monoclinic silicon carbide (SiC) [#14], (010) surface; ML-r²SCAN; ionization energy: 5.54 eV
Sr3Dy2Ge3O12 [Ia-3d], (110) surface; ML-r²SCAN (remark: 4f levels left out); ionization energy: 4.95 eV
rhombohedral zinc phosphorus trisulfide (Zn₂P₂S₆) [#148], (101̄1) surface; ML-r²SCAN+rVV10; ionization energy: 6.18 eV
orthorhombic Al₂GeO₅(010) [#58]; ML-r²SCAN; ionization energy: 8.18 eV
triclinic As₂OSe₂(101̄) [#2]; ML-r²SCAN+rVV10; ionization energy: 5.52 eV
orthorhombic BaMg₂Si₂O₇(100) [#62]; ML-r²SCAN; ionization energy: 5.04 eV
triclinic La₂Ti₃O₉(010) [#2]; ML-r²SCAN; ionization energy: 6.59 eV
tetragonal rubidium tetrafluoroferrate(III) (RbFeF₄) [#123], (101) surface; ML-r²SCAN+U; ionization energy: 7.28 eV
CaNiTe2 [R-3m], (10-14) surface; ML-r²SCAN+U; ionization energy: 4.46 eV
tetragonal Ba₂Ga₂TiO₇(101) [#113]; ML-r²SCAN; ionization energy: 5.50 eV
SrTmInO4 [Pmc21], (010) surface; ML-r²SCAN (remark: 4f levels left out); ionization energy: 5.75 eV
hexagonal KScO₂(202̄1) [#194]; ML-r²SCAN; ionization energy: 3.74 eV
tetragonal rubidium indium diselenide (RbInSe₂) [#127], (100) surface; ML-r²SCAN+rVV10; ionization energy: 5.84 eV
tetragonal ThTcO₄(100) [#109]; ML-r²SCAN; ionization energy: 4.75 eV
IrTa3O9 [P63], (11-20) surface; ML-r²SCAN; ionization energy: 6.26 eV
BiGeSe3 [R-3], (14-50) surface; ML-r²SCAN+rVV10; ionization energy: 5.41 eV
MgCdSnIrSbO8 [P212121], (120) surface; ML-r²SCAN; ionization energy: 5.21 eV
tetragonal SrTe₃(101) [#113]; ML-r²SCAN; ionization energy: 5.01 eV
CaCeCoHfO6 [Pc], (30-1) surface; ML-r²SCAN; ionization energy: 4.82 eV
Ca2AuAs [P21/m], (100) surface; ML-r²SCAN; ionization energy: 3.30 eV
tetragonal RbAuSe₂(100) [#127]; ML-r²SCAN+rVV10; ionization energy: 5.42 eV
ScCu5SiB2S7 [Im-3], (110) surface; ML-r²SCAN; ionization energy: 5.27 eV
rhombohedral barium orthoborate (Ba₃(BO₃)₂) [#167], (0001) surface; ML-r²SCAN; ionization energy: 4.08 eV
monoclinic BaPbLa₂Ga₂O₈(001) [#10]; ML-r²SCAN; ionization energy: 4.32 eV
orthorhombic Rb₂Ba₃GaNb₃O₁₃(111) [#63]; ML-r²SCAN+rVV10; ionization energy: 4.55 eV
rhombohedral PoMgS₃(0001) [#148]; ML-r²SCAN; ionization energy: 6.53 eV
Cu2ZnO3 [C2/m], (10-1) surface; ML-r²SCAN; ionization energy: 5.12 eV
trigonal Ca₂GeTe₃(101̄2) [#164]; ML-r²SCAN+rVV10; ionization energy: 4.58 eV
orthorhombic KCaSeF(001) [#62]; ML-r²SCAN; ionization energy: 4.35 eV
rhombohedral AuMgBe₂AlO₅(112̄0) [#160]; ML-r²SCAN; ionization energy: 4.34 eV
LiAl3As2Te2 [P-4m2], (100) surface; ML-r²SCAN+rVV10; ionization energy: 5.47 eV
Rb2Ba3Ge3Au6S15 [Cc], (010) surface; ML-r²SCAN; ionization energy: 5.08 eV